Predictions of a model fitted to DFT for possibly hypothetical materials (not calculations)

## rock-salt LiF(100) grown on cubic CsCl(110)
ML-r2SCAN+rVV10 with HSE06 band edges results
VBO (film − the substrate): -2.69 eV

## Ba5V3O12F (space group P63/m), Mo on V's site
ML-r2SCAN with HSE06 band edges results
remark: further charges may be stable
(+/0) charge transition level above the VBM: 4.38 eV